Estimates for ideal, clean interfaces

Formula, Theory, Remark, Result
P-6m2 NbN(10-12) on Ccce AuSn4(010), ML-r2SCAN+rVV10, -, interface separation energy 2.81 J/m2
film of cubic La2Hf2O7 (110) on fluorite CaF2 (110), ML-r2SCAN+rVV10, -, interface separation energy 1.07 J/m2
film of CsCl-type YbIn (110) on MoSi2-type TaNi2 (110), ML-r2SCAN+rVV10, -, interface separation energy 2.84 J/m2
film of trigonal Ag2F (01-11) on tetragonal AuI (001), ML-r2SCAN+rVV10, this method failed a lab check: work of separation, interface separation energy 0.42 J/m2
film of cubic NiAl (110) on perovskite Ti3AlC (100), ML-r2SCAN+rVV10, -, interface separation energy 3.13 J/m2
film of tetragonal CaO2 (001) on γ-AgI (100), ML-r2SCAN+rVV10, -, interface separation energy 0.34 J/m2
film of hexagonal LaGa2 (10-12) on bcc Nb (110), ML-r2SCAN+rVV10, -, interface separation energy 2.72 J/m2
film of TiSi2 (001) [Fddd] on β-PbF2 (111), ML-r2SCAN+rVV10, this method failed a lab check: work of separation, interface separation energy 1.2 J/m2
film of tetragonal CuMnAs (100) on bcc Cs (100), ML-r2SCAN+rVV10, -, interface separation energy 0.72 J/m2
Fm-3m Pd(100) on F-43m LiZnN(100), ML-r2SCAN+rVV10, this method failed a lab check: work of separation, interface separation energy 2.07 J/m2
film of hexagonal Ti (0001) on cubic Rb2Se (110), ML-r2SCAN+rVV10, this method failed a lab check: work of separation, interface separation energy 1.04 J/m2
film of cubic GeTe (100) on SiC (100) [F-43m], ML-r2SCAN+rVV10, -, interface separation energy 3.98 J/m2
film of hexagonal NbAu2 (11-20) on monoclinic XeF4 (10-2), ML-r2SCAN+rVV10, this method failed a lab check: work of separation, interface separation energy 3.94 J/m2
film of cubic CoSi2 (110) on hexagonal BN (0001), ML-r2SCAN+rVV10, this method failed a lab check: work of separation, interface separation energy 0.37 J/m2
Sr(001) on PtCoO2(11−20) (delafossite structure), ML-r2SCAN+rVV10, "this method has passed no lab check, and failed one on pairs that react", work of interfacial separation per unit area 2.56 J/m2
film of orthorhombic NbB (010) on orthorhombic Ag3Sn (001), ML-r2SCAN+rVV10, -, interface separation energy 3.22 J/m2
Sr(111) on Pb-ended PbTiO3(100) (tetragonal perovskite structure), ML-r2SCAN+rVV10, this method failed a lab check: a work of adhesion's change between two substrates, work of interfacial separation per unit area 1.02 J/m2
P4/nmm InBi(001) on R-3c Ga2O3(10-11), ML-r2SCAN+rVV10, this method failed a lab check: work of separation, interface separation energy 0.61 J/m2
film of fcc Ag (100) on tetragonal HgCdTe2 (001) [zincblende (100)], ML-r2SCAN+rVV10, this method failed a lab check: work of separation, interface separation energy 0.83 J/m2
Fm-3m Rh(111) on I4/mmm OsAl2(001), ML-r2SCAN+rVV10, this method failed a lab check: work of separation, interface separation energy 4.46 J/m2
film of trigonal TiS2 (0001) on rhombohedral CuRhO2 (10-14), ML-r2SCAN+rVV10, -, interface separation energy 0.41 J/m2
Mg (0001)–Pd2Si (10−11) interface, ML-r2SCAN+rVV10, "this method has passed no lab check, and failed one on pairs that react", work of interfacial separation per unit area 2.37 J/m2
film of cubic HoTl (100) on cubic FeS2 (100), ML-r2SCAN+rVV10, this method failed a lab check: work of separation, interface separation energy 3.54 J/m2
I4/m Ti4O5(100) on I41/amd YSi2(103), ML-r2SCAN+rVV10, -, interface separation energy 1.9 J/m2
film of tetragonal Ta2B (001) on rock-salt MgO (100), ML-r2SCAN+rVV10, this method failed a lab check: work of separation, interface separation energy 1.39 J/m2
film of cubic SrHg (110) on L12 VIr3 (100), ML-r2SCAN+rVV10, -, interface separation energy 2.82 J/m2
P42/mnm GeO2(101) on P-3m1 Ag2BaS2(0001), ML-r2SCAN+rVV10, -, interface separation energy 0.51 J/m2
film of rock-salt NiO (100) on tetragonal Ba3TiS5 (001), ML-r2SCAN+rVV10, -, interface separation energy 0.74 J/m2
Ir (001)–MgB-terminated MgB2 (10−14) interface, ML-r2SCAN+rVV10, "this method has passed no lab check, and failed one on pairs that react", work of interfacial separation per unit area 4.24 J/m2
film of hcp Lu (0001) on orthorhombic KNbO3 (100), ML-r2SCAN+rVV10, this method failed a lab check: work of separation, interface separation energy 1 J/m2
film of rhombohedral PtTe (0001) on hexagonal Nb5N6 (0001), ML-r2SCAN+rVV10, -, interface separation energy 1.66 J/m2
film of tetragonal TiGa3 (101) on monoclinic TaTe2 (20-1), ML-r2SCAN+rVV10, -, interface separation energy 1.02 J/m2